Learned estimates of DFT results for known or invented materials (not first-principles results).

ML-r²SCAN+rVV10 run on Pb (111)/NbC (001) interface (remark: this method failed a lab check) finished: ideal work of separation = 1.01 J/m2
ML-r²SCAN with HSE06 band edges run on rhombohedral TlZn(NO2)3 in #146, chlorine-for-oxygen substitution (ClO) (remark: further charges may be stable) finished: transition level ε(0/-) measured from the VBM = 2.16 eV
ML-r²SCAN+U run on tetragonal Sr5Mn5O13 in #83 finished: B0 = 139 GPa
ML-DFT-r2SCAN run on LaYZn4Ga16 in P-3m1 finished: bare plasma frequency ωpl = 5.32 eV
ML-r²SCAN+rVV10 run on orthorhombic BaCa6SnP6 in #57 (remark: without LO-TO splitting) finished: ω_max(Γ) = 350 1/cm
ML-r²SCAN+rVV10 run on tetragonal Cs3CdI5 in #140 (remark: without LO-TO splitting) finished: ω_max(Γ) = 159 1/cm
ML-r²SCAN+rVV10 run on amorphous Si57Ag43 oxide (remark: a learned potential made the glass) finished: density = 4.14 g/cm³
ML-DFT-r2SCAN run on a-SiO2/(Pm,La)Ox/a-HfO2 (interlayer with Pm:La = 50:50 and 3.6×10¹⁴ cations cm⁻²) (remark: a learned potential made the glass; this method failed a lab check; the HfO2 is largely crystalline) finished: threshold voltage shift ΔVth = -0.607 V